magnesium metaborate (MgB2O4) (space group Pccn, No. 56), (032)-oriented surface, from the bulk band edges by ML-HSE06 hybrid DFT → IP 8.55 eV